Estimates, from a fitted model

# ML-estimated hardness [HV]; ML-estimated bulk modulus [GPa]; ML-estimated melting point [K]; ML-estimated maximum zone-centre phonon frequency [meV]
Al4GeC4 is 986 170 1840 106
zirconium zinc oxide (Zr4Zn2O) is 736 130 1717 56.8
nickel molybdenum silicide (NiMo2Si) is 1163 230 1915 47.1
Ti-Al-Nb compound Ti3AlNb is 734 120 1669 43.8
Ca-Rh-La-Nd compound Ca2.66Rh5La1.6Nd0.4 is 365 90 1405 29.4
magnesium lutetium copper telluride (MgLuCuTe3) is 202 42 1331 25.5
dysprosium cobalt carbide (DyCoC) is 802 150 1872 94.6
Ta-Re compound Ta0.99Re0.01 is 124 200 3187 21.7
Hf0.02Nb0.98C (Fm-3m) is 1959 300 3747 71.5
iridium chromium sulfide (Ir0.134Cr0.536S2) is 417 46 1111 61.0
La4SnPS2 is 388 69 2119 31.6
copper gallium tin telluride (CuGaSnTe4) is 228 32 942 25.3
ScRh3B0.85C0.15 is 976 210 1864 72.2
K3ClF6 is 73 21 565 75.7
lithium magnesium ruthenium hydride (Li2Mg2RuH8) is 283 44 921 190
MgSiN2Yb0.0196Y0.0004O0.03 is 1707 180 2137 124
rhombohedral aluminum selenide (Al12Se) (R-3m) is 294 73 984 42.2
Y(TiSi)2 is 762 110 2168 49.8
manganese cobalt oxide (Mn2CoO4) is 814 170 1809 82.5
Ta0.29V0.71C (Fm-3m) is 3300 300 3225 89.0
tetragonal barium iron antimonide (BaFe2Sb2) (I4/mmm) is 265 56 1483 28.5
InSb0.97N0.03 is 262 48 786 32.3
iron scandium erbium silicide (Fe2Sc0.94Er0.06Si4) is 984 160 1550 58.7
GeSiO4 is 972 45 1429 134